Surrogate-model predictions for known or invented materials.

ErGa$_{2}$ on a GaP (001) substrate by ML-r2SCAN meta-GGA => interface energy 0.35 J/m²
ZrNi$_{3}$ on a GaN (000$\bar{1}$) substrate by ML-r2SCAN meta-GGA => interface energy 1.43 J/m²
YZn$_{3}$ on an AlGaAs$_{2}$ (001) substrate by ML-r2SCAN meta-GGA => interface energy -0.10 J/m²
Hf$_{2}$Ga$_{3}$ on a ZnO (10$\bar{1}$0) substrate by ML-r2SCAN meta-GGA => interface energy -1.23 J/m²